Approximate values: calculated results with some random noise added.

Checked the approximate r²SCAN+rVV10 with HSE06 band edges conduction band offset ΔEc (positive if lower in MoSe2) for TiNBr on MoSe2 (remark: unreliable, as it has next to no gap) and got -1.2 eV.
The approximate r2SCAN meta-GGA functional places the E_bind (positive means attraction) for (H_i–H_i)× from H_i′ + H_i• for the H–H complex (H_i–H_i) in α-quartz GeO2 (remark: the host may rearrange around H_i(-1)) at about 1.80 eV.
Entry for the interface of InP0.6875As0.3125 with Ga0.5Al0.5Sb grown on AlAs0.125Sb0.875(001): approximate HSE06+SOC conduction band offset ΔEc (positive if lower in InAs0.3125P0.6875) = about 0.5 eV.
We consider an Au(111) contact to WS2 monolayer, for which the approximate r²SCAN+rVV10 unrelaxed work of separation W_sep is 0.4 J/m².
The most negative segregation energy for O-doped hcp-Co at 450 K, according to approximate r2SCAN meta-GGA, is -0.5 eV.
Approximate r2SCAN meta-GGA | migration of the B interstitial in ordered ferroelectric Hf0.5Zr0.5O2 (q=+3) | upper limit of the migration energy within the (0 1 0) plane | 1.52 eV
System: a PdS2/BiTeI heterobilayer; functional: approximate r²SCAN+rVV10 with HSE06 band edges; conduction band offset ΔEc (positive if lower in BiTeI): 0.92 eV.
The approximate HSE06 hybrid DFT number for the (+/0) defect level above the top of the valence band of a vacancy of Hf next to interstitial H in monoclinic HfO2 (P21/c) (remark: the host may rearrange around v_Hf–H_i(+1); the host may rearrange around v_Hf–H_i(0)) is about 1.01 eV.
For Cl on Se's site next to a vacancy of Zn in zinc-blende ZnSe (F-43m), the E_bind (positive means attraction) for neutral pair from neutral constituents at the approximate HSE06 hybrid DFT level of theory is 2.50 eV.
The approximate r²SCAN with HSE06 band edges result for the p-SBH of a PdH contact on ZnO(10-10) (remark: this method failed its lab check) is about 3.13 eV.
The approximate r²SCAN (VASP, relaxed, spin orbit: False) prediction for the electron Schottky barrier shift ΔφBn of Sb for Ge in plane 1 (site 2, with 1 Ti, 1 Ge and 2 Si as neighbours) at a contact of amorphous Ti0.62(Si,Ge)0.38 on Si0.5Ge0.5, sample 2 is about -0.30 eV.
The value we adopt for the approximate HSE06 hybrid DFT E_bind (positive means attraction) for neutral pair from neutral constituents of the F–vacancy complex (FO–VHf) in hafnon (HfSiO4) is 5.7 eV.
Based on approximate r2SCAN meta-GGA, the (+/0) defect level above the top of the valence band for La on Ca's site next to a vacancy of Ca in CaF2 (Fm-3m) (remark: the host may rearrange around La_Ca–v_Ca(+1)) is estimated at 0.35 eV.
The table lists the approximate HSE06+SOC impurity segregation energy from the bulk for sample 1 of the interface between amorphous Ti0.62(Si,Ge)0.38 and the underlying Si0.5Ge0.5 with Ga-for-Ge substitution in the film (site 10, adjacent to 8 Ti and 1 Si) as about 0.10 eV.
Note that the approximate HSE06 hybrid DFT Em along [0 1 0] for N migration by the vacancy mechanism in Al2O3 (C2/m, θ-phase, on O's site, paired with a vacancy of O, charge -1) (remark: At the highest saddle the closed shell isn't the lowest electronic state) is 5.12 eV.
In the approximate r2SCAN meta-GGA description of the Be-on-Ga or Be-on-In substitutional defect at the interface of In0.5Ga0.5As on (001) InP (0.72×10¹⁴ per cm²), the dopant energy at the interface relative to that in bulk In0.5Ga0.5As is 0.0 eV.
Modelling a HfZn2 contact on AlGaN2(0001) (remark: this method failed its lab check) with approximate r²SCAN with HSE06 band edges, one finds that the p-SBH is about 2.9 eV.
If approximate r2SCAN meta-GGA is used for Mo in Ni at 400 K, the resulting Gibbs energy of GB segregation is about -0.27 eV.
